## tetragonal Ag3 Pd2 Pt1 Tb4 Y2 (I-4m2)
ML-r2SCAN meta-GGA results
negative of the ratio of the real to the imaginary part of the permittivity at 633 nm: 0.45

## LiBe (Fd-3m)
ML-r2SCAN meta-GGA results
negative of the ratio of the real to the imaginary part of the permittivity at 633 nm: 3.97

## tetragonal Ca2 Ge1 Rh4 Sn3 (P-4m2)
ML-r2SCAN meta-GGA results
negative of the ratio of the real to the imaginary part of the permittivity at 633 nm: 0.61

## tetragonal Al3 Ga1 Sc4 (P4/mmm)
ML-r2SCAN meta-GGA results
negative of the ratio of the real to the imaginary part of the permittivity at 633 nm: 0.06

## orthorhombic Au1 Zn5 (Cmmm)
ML-r2SCAN meta-GGA results
negative of the ratio of the real to the imaginary part of the permittivity at 633 nm: 1.91

## orthorhombic Bi1 Sr1 Y2 (Imm2)
ML-r2SCAN meta-GGA results
negative of the ratio of the real to the imaginary part of the permittivity at 633 nm: 0.01

## DyMn2Sn4Au3 (P3m1)
ML-r2SCAN meta-GGA results
negative of the ratio of the real to the imaginary part of the permittivity at 633 nm: 0.12

## tetragonal Al4 Cu1 Rh3 (P4/mmm)
ML-r2SCAN meta-GGA results
negative of the ratio of the real to the imaginary part of the permittivity at 633 nm: 0.34

## monoclinic Mg2 Ni2 Rh3 Ru1 Sn1 (P2/m)
ML-r2SCAN meta-GGA results
negative of the ratio of the real to the imaginary part of the permittivity at 633 nm: 0.28

## rhombohedral In1 Pt6 Sr12 Tl15 (R-3m)
ML-r2SCAN meta-GGA results
negative of the ratio of the real to the imaginary part of the permittivity at 633 nm: 0.38

## Ti6Ta5NbMg14 (P1)
ML-r2SCAN meta-GGA results
negative of the ratio of the real to the imaginary part of the permittivity at 633 nm: 0.22

## Ca2Sc4NiIr3 (Imm2)
ML-r2SCAN meta-GGA results
negative of the ratio of the real to the imaginary part of the permittivity at 633 nm: 0.12

## TiCuIn (P63/mmc)
ML-r2SCAN meta-GGA results
negative of the ratio of the real to the imaginary part of the permittivity at 633 nm: 0.03

## tetragonal Ga3 Pd1 Sr2 Zn4 (P-4m2)
ML-r2SCAN meta-GGA results
negative of the ratio of the real to the imaginary part of the permittivity at 633 nm: 0.41

## orthorhombic Ge1 Y1 Zn4 (Pmma)
ML-r2SCAN meta-GGA results
negative of the ratio of the real to the imaginary part of the permittivity at 633 nm: 0.12

## orthorhombic Al2 Pd1 Sr1 (Amm2)
ML-r2SCAN meta-GGA results
negative of the ratio of the real to the imaginary part of the permittivity at 633 nm: 0.48

## hexagonal In3 Mg4 (P6_3/m)
ML-r2SCAN meta-GGA results
negative of the ratio of the real to the imaginary part of the permittivity at 633 nm: 2.58

## monoclinic Ga4 Mg2 Sr1 (C2/c)
ML-r2SCAN meta-GGA results
negative of the ratio of the real to the imaginary part of the permittivity at 633 nm: 0.05

## cubic Cu1 Pd1 Rh1 Zr1 (F-43m)
ML-r2SCAN meta-GGA results
negative of the ratio of the real to the imaginary part of the permittivity at 633 nm: 0.01

## tetragonal Al8 Ca10 Sr1 Y1 (P4/mmm)
ML-r2SCAN meta-GGA results
negative of the ratio of the real to the imaginary part of the permittivity at 633 nm: 0.52

## tetragonal Hf4 Mo1 Te4 (I4/m)
ML-r²SCAN+rVV10 results
negative of the ratio of the real to the imaginary part of the permittivity at 633 nm: 0.00

## Nd3Ni3AuS10 (P1)
ML-r2SCAN meta-GGA results
negative of the ratio of the real to the imaginary part of the permittivity at 633 nm: 0.00

## Li2Zn7CuPd3 (Cmm2)
ML-r2SCAN meta-GGA results
negative of the ratio of the real to the imaginary part of the permittivity at 633 nm: 1.95

## orthorhombic Al2 Pt3 Si2 (Pmm2)
ML-r2SCAN meta-GGA results
negative of the ratio of the real to the imaginary part of the permittivity at 633 nm: 0.02

## tetragonal Ba2 Cr1 Ge3 Pt4 (P4mm)
ML-r2SCAN meta-GGA results
negative of the ratio of the real to the imaginary part of the permittivity at 633 nm: 0.21

## tetragonal Al1 Ca4 Cu1 Nb3 (I4/mmm)
ML-r2SCAN meta-GGA results
negative of the ratio of the real to the imaginary part of the permittivity at 633 nm: 0.29

## tetragonal Au7 Ga6 Pd2 Sc3 (P4/mmm)
ML-r2SCAN meta-GGA results
negative of the ratio of the real to the imaginary part of the permittivity at 633 nm: 0.36

## orthorhombic Ge3 Ni1 (Cmmm)
ML-r2SCAN meta-GGA results
negative of the ratio of the real to the imaginary part of the permittivity at 633 nm: 0.18

## hexagonal Hf2 Sc1 Zn9 (P6/mmm)
ML-r2SCAN meta-GGA results
negative of the ratio of the real to the imaginary part of the permittivity at 633 nm: 0.16

## orthorhombic Mg6 Pt1 Sn2 (Immm)
ML-r2SCAN meta-GGA results
negative of the ratio of the real to the imaginary part of the permittivity at 633 nm: 0.28

## tetragonal Co5 Ir2 Ni1 (P-4m2)
ML-r2SCAN meta-GGA results
negative of the ratio of the real to the imaginary part of the permittivity at 633 nm: 0.25

## monoclinic Ga5 Pt2 Sr4 (P2/m)
ML-r2SCAN meta-GGA results
negative of the ratio of the real to the imaginary part of the permittivity at 633 nm: 0.52